Task: estimate the ML-r2SCAN result for Ba3Au4Cu4 (Immm, no. 71).
Answer: figure of merit ρλ along the optimal transport axis 19.2 ×10⁻¹⁶ Ω m²